Estimates, from a fitted model

For each compound: ML-estimated dielectric constant; ML-estimated formation enthalpy [eV/atom]
NdO3Yb (Pnma, orthorhombic) is 23.4 -3.7
Ge3O11SrZr2 is 12.5 -2.8
Ba3ClO28Sb7Ta6 is 113 -2.5
Eu12O20Ti is 19.1 -3.4
EuTiLi0.75Ag0.25O4 is 32.5 -3.1
HLaO12P4 is 6.5 -2.6
Br19K7Os3 is 7.3 -1.1
Lu2Se3 is 13.8 -2.0